Estimates for ideal, clean interfaces

CsCl-type PrHg(110) covered by fcc Rh(110)
functional: surrogate r2SCAN+rVV10
work of interfacial separation: 4.11 J/m2

K(110) on top of Si-terminated W5Si3-type W$_{5}$Si$_{3}$(110)
functional: surrogate r2SCAN+rVV10
remark: this method has passed no lab check, and failed one on pairs that react
work of separation (WoS): 1.04 J/m2

Rh(001) on top of C40-type TaSi$_{2}$(11$\bar{2}$1)
functional: surrogate r2SCAN+rVV10
remark: this method has passed no lab check, and failed one on pairs that react
work of separation (WoS): 5.16 J/m2

tetragonal LiOH(001) covered by cubic Sr$_{3}$SnO(110)
functional: surrogate r2SCAN+rVV10
remark: this method failed a lab check: work of separation
work of interfacial separation: 0.62 J/m2

TiO$_{2}$(112) (I4$_{1}$/amd) covered by bcc Mo(110)
functional: surrogate r2SCAN+rVV10
remark: this method failed a lab check: work of separation
work of interfacial separation: 1.93 J/m2

orthorhombic MgGeN$_{2}$(100) covered by orthorhombic YGe(001)
functional: surrogate r2SCAN+rVV10
remark: this method failed a lab check: work of separation
work of interfacial separation: 2.36 J/m2

tetragonal MnAl(001) covered by A15 Cr$_{3}$Si(100)
functional: surrogate r2SCAN+rVV10
work of interfacial separation: 5 J/m2

AlB2-type YSi$_{2}$(10$\bar{1}$1) covered by hexagonal Ru(10$\bar{1}$0)
functional: surrogate r2SCAN+rVV10
work of interfacial separation: 3.94 J/m2